Estimates, from a fitted model

For each compound: ML-estimated static dielectric constant; ML-estimated melting point [K]; ML-estimated volume modulus [GPa]
Cs3Mn3Se2O16: 7.9 800 22.9
BaSrTi2SiO8: 74 1700 117
Ba3Ta2CuO9: 26.9 2200 139
NaAuSe4O14: 6.5 580 24.4
Cs4CoCuI3Cl5: 6.1 720 15.6
KSe1.122O0.748: 7.6 700 18.7
Cs2Ca2Cr3O12: 7.6 1200 28.3
Zn2Si: 20.3 990 77